These calculated values have been blurred a little, so none is exact.

The value we adopt for the approximate r²SCAN+rVV10 with HSE06 band edges valence band offset (bottom layer relative to the top layer) of 1L-TiNBr/1L-Bi2Te2S (remark: unreliable, as it has next to no gap; this method failed a lab check: barrier for holes) is about 1.1 eV.
Note on 1L-SrFI/1L-HfSe3 (remark: this method failed a lab check: barrier for holes): valence band offset (bottom layer relative to the top layer) with approximate r²SCAN+rVV10 with HSE06 band edges is about 1.51 eV.
For the valence band offset (bottom layer relative to the top layer) for BN on GaSe (remark: this method failed a lab check: barrier for holes), the approximate r²SCAN+rVV10 with HSE06 band edges value is 0.7 eV.
If approximate r²SCAN+rVV10 with HSE06 band edges is used for 1L-HfSSe/1L-WSSe (remark: this method failed a lab check: barrier for holes), the resulting valence band offset (bottom layer relative to the top layer) is 0.5 eV.
Approximate r²SCAN+rVV10 with HSE06 band edges puts the valence band offset (bottom layer relative to the top layer) for 1L-GeH/1L-SiH (remark: this method failed a lab check: barrier for holes) at -0.3 eV.
[approximate r²SCAN+rVV10 with HSE06 band edges] The valence band offset (bottom layer relative to the top layer) for 1L-PtTeS/1L-MoS2 (remark: this method failed a lab check: barrier for holes) is about -0.3 eV.
What does approximate r²SCAN+rVV10 with HSE06 band edges give for the valence band offset (bottom layer relative to the top layer) of 1L-Mo0.5W0.5S2/1L-PtS2 (remark: this method failed a lab check: barrier for holes)? -1.33 eV.
In the case of 1L-Mo0.75W0.25S2/1L-WS2 (remark: this method failed a lab check: barrier for holes), the valence band offset (bottom layer relative to the top layer) from approximate r²SCAN+rVV10 with HSE06 band edges is 0.2 eV.
The valence band offset (bottom layer relative to the top layer) that approximate r²SCAN+rVV10 with HSE06 band edges assigns to 1L-WTe2/1L-MoSeS (remark: this method failed a lab check: barrier for holes) is -1.21 eV.
The table lists the approximate r²SCAN+rVV10 with HSE06 band edges valence band offset (bottom layer relative to the top layer) for 1L-HfSe3/1L-PbI2 (remark: this method failed a lab check: barrier for holes) as about -1.0 eV.
Checked the approximate r²SCAN+rVV10 with HSE06 band edges valence band offset (bottom layer relative to the top layer) for 1L-CaFI/1L-In2Se3-oct (remark: this method failed a lab check: barrier for holes) and got -0.30 eV.
